ML estimates for materials that may not exist.

ML-r²SCAN run on YMgRh₄Al₂(113) (space group #123) finished: vacuum work function = 3.82 eV
ML-r²SCAN run on Mn₆NiOs₃(001) (space group #8) finished: vacuum work function = 4.29 eV
ML-r²SCAN run on Nb₃Pd(113) (space group #65) finished: vacuum work function = 4.33 eV
ML-GGA-PBEsol run on Sc₃B(100) (space group #86) finished: vacuum work function = 3.15 eV
ML-r2SCAN+rVV10 run on Ta₃MoB(012) (space group #63) finished: vacuum work function = 4.65 eV
ML-r²SCAN run on LaYTiAs₂Pd(001) (space group #139) finished: vacuum work function = 2.14 eV
ML-r²SCAN run on Ta3MnCu2Sb4Ir2 (space group P3m1), (11-22) surface finished: vacuum work function = 4.38 eV
ML-r²SCAN run on TiTaC₂(112̄0) (space group #185) finished: vacuum work function = 3.96 eV
ML-r2SCAN+rVV10 run on Zr₂GaSb₃(001) (space group #115) finished: vacuum work function = 4.80 eV
ML-GGA-PBEsol run on Zr3Fe (space group Pnma), (001) surface finished: vacuum work function = 3.42 eV
ML-r²SCAN run on Hf₂TaAl₆(213̄1) (space group #191) finished: vacuum work function = 4.30 eV
ML-r²SCAN run on Ba₂MgCr₂BiPt₄(0001) (space group #156) finished: vacuum work function = 2.11 eV
ML-r²SCAN run on MgCuZn(130) (space group #63) finished: vacuum work function = 4.02 eV
ML-r²SCAN run on Fe₂Co₂Ge(0001) (space group #166) finished: vacuum work function = 4.58 eV
ML-r2SCAN+rVV10 run on BaAg₂InBi(001) (space group #11) finished: vacuum work function = 3.49 eV
ML-r²SCAN run on Ti₃Rh₅(201) (space group #55) finished: vacuum work function = 4.57 eV
ML-r²SCAN run on Ca₅Rh₂(100) (space group #38) finished: vacuum work function = 2.69 eV
ML-r²SCAN run on Y₂PdAu₈(130) (space group #71) finished: vacuum work function = 4.34 eV
ML-r²SCAN run on Sc₆TaO₁₂(0001) (space group #148) finished: vacuum work function = 6.69 eV
ML-r2SCAN+rVV10 run on Ac₂CrTe(101̄7) (space group #166) finished: vacuum work function = 2.99 eV
ML-r²SCAN run on Zr₃FeCo₈(112̄3) (space group #160) finished: vacuum work function = 4.07 eV
ML-GGA-PBEsol run on ZrZn₃In₆Ga₂Rh₄(100) (space group #225) finished: vacuum work function = 4.20 eV
ML-r²SCAN run on TaCrIn₄N₆(121) (space group #87) finished: vacuum work function = 3.88 eV
ML-r²SCAN run on Ca₂La₃Tb₂Ge₃B(332) (space group #140) finished: vacuum work function = 2.78 eV